## Zr5TiN2 [P-6m2], Zr and N on each other's sites, charge: 0
ML-r²SCAN results
energy cost of swapping two nearby atoms: 5.9 eV

## hexagonal RhSb [P63/mmc, No. 194], Sb_Rh + Rh_Sb antisite pair, charge: 0
ML-r²SCAN results
energy cost of swapping two nearby atoms: 4.0 eV

## Ta3B4 [Immm], B and Ta on each other's sites, charge: 0
ML-r²SCAN results
energy cost of swapping two nearby atoms: 9.6 eV

## monoclinic ScAl4 [Cm, No. 8], Al_Sc + Sc_Al antisite pair, charge: 0
ML-r²SCAN results
energy cost of swapping two nearby atoms: 1.4 eV

## BiAu3N4 [Cm], Au and Bi on each other's sites, charge: 0
ML-r²SCAN results
energy cost of swapping two nearby atoms: 1.1 eV

## tetragonal ScHfInGa [P4mm, No. 99], Ga_In + In_Ga antisite pair, charge: 0
ML-r²SCAN results
energy cost of swapping two nearby atoms: 0.1 eV

## orthorhombic Ca3V2O8 [Cmce, No. 64], Ca–V antisite pair, charge: 0
ML-r²SCAN results
energy cost of swapping two nearby atoms: 5.7 eV

## Li3Sn3Ge2 [F222], Li and Sn on each other's sites, charge: 0
ML-r²SCAN results
energy cost of swapping two nearby atoms: 0.6 eV

## Nb2Se [P4/nmm], Se and Nb on each other's sites, charge: 0
ML-r2SCAN+rVV10 results
energy cost of swapping two nearby atoms: 3.1 eV

## ScAlSb2 [R3m], Al and Sc on each other's sites, charge: 0
ML-r2SCAN+rVV10 results
energy cost of swapping two nearby atoms: 0.8 eV

## TaPd6Sb [P4/mmm], Sb and Pd on each other's sites, charge: 0
ML-r²SCAN results
energy cost of swapping two nearby atoms: 1.4 eV

## LaY2Pt2 [P4/mbm], Pt and La on each other's sites, charge: 0
ML-r²SCAN results
energy cost of swapping two nearby atoms: 2.6 eV

## Nb2NiRh5 [I4/mmm], Ni and Rh on each other's sites, charge: 0
ML-r²SCAN results
energy cost of swapping two nearby atoms: 0.0 eV

## Heusler YAg2In, In_Y + Y_In antisite pair, charge: 0
ML-r²SCAN results
energy cost of swapping two nearby atoms: 1.7 eV

## orthorhombic BaY2O4 [Pnma, No. 62], Ba_Y + Y_Ba antisite pair, charge: 0
ML-r²SCAN results
energy cost of swapping two nearby atoms: 2.2 eV

## monoclinic FeCoAs4 [P2/m, No. 10], As_Co + Co_As antisite pair, charge: 0
ML-r2SCAN+rVV10 results
energy cost of swapping two nearby atoms: 3.7 eV

## orthorhombic Sc2Be8InCo5Cu4 [Immm, No. 71], Cu_In + In_Cu antisite pair, charge: 0
ML-r²SCAN results
energy cost of swapping two nearby atoms: 0.1 eV

## hexagonal Ta5CuPb3 [P63/mcm, No. 193], Cu_Pb + Pb_Cu antisite pair, charge: 0
ML-r²SCAN results
energy cost of swapping two nearby atoms: 1.1 eV

## trigonal FePd7Cu4 [P-3m1, No. 164], Pd_Cu + Cu_Pd antisite pair, charge: 0
ML-r²SCAN results
energy cost of swapping two nearby atoms: 0.1 eV

## Pd2ZrGe [Fm-3m], Ge and Pd on each other's sites, charge: 0
ML-r²SCAN results
energy cost of swapping two nearby atoms: 1.1 eV

## cubic MnN3 [Im-3, No. 204], Mn_N + N_Mn antisite pair, charge: 0
ML-r²SCAN results
energy cost of swapping two nearby atoms: 4.6 eV

## tetragonal Pd2ZnAl [I4/mmm, No. 139], Al_Pd + Pd_Al antisite pair, charge: 0
ML-r²SCAN results
energy cost of swapping two nearby atoms: 1.5 eV

## orthorhombic AgCu2PS4 [Pmn21, No. 31], Ag_Cu + Cu_Ag antisite pair, charge: 0
ML-r²SCAN results
energy cost of swapping two nearby atoms: 0.3 eV

## rhombohedral Li3Mg3Ga4 [R-3m, No. 166], Ga_Li + Li_Ga antisite pair, charge: 0
ML-r²SCAN results
energy cost of swapping two nearby atoms: 0.7 eV